These calculated values have been blurred a little, so none is exact.

Approximate r2SCAN+rVV10 predicts the work of separation W<sub>sep</sub> for Fm-3m CeO2(110) on Pnma CaSnO3(100) to be 1.37 J/m^2.
The approximate r2SCAN+rVV10 functional places the work of separation W<sub>sep</sub> for a film of hexagonal BN(0001) on orthorhombic Pb<sub>3</sub>O<sub>4</sub>(110) at 0.31 J/m^2.
The value we adopt for the approximate r2SCAN+rVV10 work of separation W<sub>sep</sub> of a film of rhombohedral RbYS<sub>2</sub>(11-20) on monoclinic SrGeO<sub>3</sub>(11-1) is 0.5 J/m^2.
The approximate r2SCAN+rVV10 prediction for the work of separation W<sub>sep</sub> of a film of L21 Co<sub>2</sub>FeAl(111) on hexagonal NiSb(0001) is about 5.24 J/m^2.
Property: work of separation W<sub>sep</sub>; system: a film of tetragonal ZrS(001) on cubic CoSi(100); approximate r2SCAN+rVV10 value: about 1.76 J/m^2.
In the case of a film of β-PbF<sub>2</sub>(111) on hexagonal SrCuAs(0001), the work of separation W<sub>sep</sub> from approximate r2SCAN+rVV10 is 1.48 J/m^2.
In the case of P63/mmc InSe(0001) on Ibam SiS2(100), the work of separation W<sub>sep</sub> from approximate r2SCAN+rVV10 is about 0.21 J/m^2.
The predicted work of separation W<sub>sep</sub> for a film of lorándite TlAsS<sub>2</sub>(001) on hexagonal GaN(0001)A, using approximate r2SCAN+rVV10, is 1.4 J/m^2.
What does approximate r2SCAN+rVV10 give for the work of separation W<sub>sep</sub> of a film of monoclinic CuAl(11-2) on tetragonal WSi<sub>2</sub>(101)? 2.92 J/m^2.
With exchange and correlation described by approximate r2SCAN+rVV10, the work of separation W<sub>sep</sub> for P63/mmc Dy(10-11) on Fm-3m CaTe(100) (remark: this method failed a lab check: work of separation) is about 0.94 J/m^2.
System: a film of rock-salt LaBi(100) on cubic NaF(100) (remark: this method failed a lab check: work of separation); functional: approximate r2SCAN+rVV10; work of separation W<sub>sep</sub>: 0.54 J/m^2.
